## non-crystalline As25Pb15S60
ML-r²SCAN+rVV10 results
remark: a learned potential made the glass
dens.: 4.0 g/cm^3

## amorphous Al47Sn35In13Se5 oxide
ML-r²SCAN+rVV10 results
remark: a learned potential made the glass
dens.: 5.2 g/cm^3

## non-crystalline WO3-Al2O3 (31.6 mol% Al2O3, balance WO3)
ML-r²SCAN+rVV10 results
remark: a learned potential made the glass
dens.: 4.8 g/cm^3

## non-crystalline Sb21Se63Ti16
ML-r²SCAN+rVV10 results
remark: a learned potential made the glass
dens.: 4.9 g/cm^3

## non-crystalline Ta2O5-BaO-ZrO2-TiO2 (27.8 mol% BaO, 25.2 mol% ZrO2 and 14.6 mol% TiO2, balance Ta2O5)
ML-r²SCAN+rVV10 results
remark: a learned potential made the glass
dens.: 6.5 g/cm^3

## non-crystalline Al2O3-TiO2-Sc2O3 (36.1 mol% TiO2 and 13.1 mol% Sc2O3, balance Al2O3)
ML-r²SCAN+rVV10 results
remark: a learned potential made the glass
dens.: 3.5 g/cm^3

## non-crystalline Ag6Se88Zr6
ML-r²SCAN+rVV10 results
remark: a learned potential made the glass
dens.: 4.7 g/cm^3

## non-crystalline Ta0.77Zr0.12Si0.11O2.385
ML-r²SCAN+rVV10 results
remark: a learned potential made the glass
dens.: 6.7 g/cm^3

## non-crystalline Y0.62Bi0.23La0.15O1.5
ML-r²SCAN+rVV10 results
remark: a learned potential made the glass
dens.: 6.2 g/cm^3

## amorphous Ge79Ti13Pt8 oxide
ML-r²SCAN+rVV10 results
remark: a learned potential made the glass
dens.: 3.9 g/cm^3

## non-crystalline Si0.53Al0.4Ba0.07OxNy (N/(N+O) = 0.84)
ML-r²SCAN+rVV10 results
remark: a learned potential made the glass
dens.: 3.3 g/cm^3

## non-crystalline As16Sb44Se8Ta32
ML-r²SCAN+rVV10 results
remark: a learned potential made the glass
dens.: 8.7 g/cm^3

## non-crystalline TiO2-Sc2O3-Al2O3-Ta2O5 (20.6 mol% Sc2O3, 14 mol% Al2O3 and 12.5 mol% Ta2O5, balance TiO2)
ML-r²SCAN+rVV10 results
remark: a learned potential made the glass
dens.: 4.7 g/cm^3

## amorphous In58Sn42 oxide
ML-r²SCAN+rVV10 results
remark: a learned potential made the glass
dens.: 6.8 g/cm^3

## non-crystalline Si0.75B0.25OxNy (N/(N+O) = 0.4)
ML-r²SCAN+rVV10 results
remark: a learned potential made the glass
dens.: 2.4 g/cm^3

## non-crystalline SrO-HfO2 (49 mol% HfO2, balance SrO)
ML-r²SCAN+rVV10 results
remark: a learned potential made the glass
dens.: 6.7 g/cm^3

## amorphous B56Si37Zr7 oxide
ML-r²SCAN+rVV10 results
remark: a learned potential made the glass
dens.: 2.2 g/cm^3

## non-crystalline As54S22Sb6Se18
ML-r²SCAN+rVV10 results
remark: a learned potential made the glass
dens.: 4.2 g/cm^3

## non-crystalline La0.5Al0.4Si0.1OxNy (N/(N+O) = 0.16)
ML-r²SCAN+rVV10 results
remark: a learned potential made the glass
dens.: 5.0 g/cm^3

## non-crystalline P0.81Li0.13Hf0.06O2.21
ML-r²SCAN+rVV10 results
remark: a learned potential made the glass
dens.: 2.8 g/cm^3

## non-crystalline ZnO-Ga2O3-In2O3-WO3 (18.8 mol% Ga2O3, 18.2 mol% WO3 and 11 mol% In2O3, balance ZnO)
ML-r²SCAN+rVV10 results
remark: a learned potential made the glass
dens.: 6.0 g/cm^3

## a-Mo71Ni29
ML-r²SCAN results
remark: a learned potential made the glass
dens.: 9.9 g/cm^3

## non-crystalline As43Ge30Te27
ML-r²SCAN+rVV10 results
remark: a learned potential made the glass
dens.: 5.2 g/cm^3

## non-crystalline Hf12Lu52Se36
ML-r²SCAN+rVV10 results
remark: a learned potential made the glass
dens.: 10.2 g/cm^3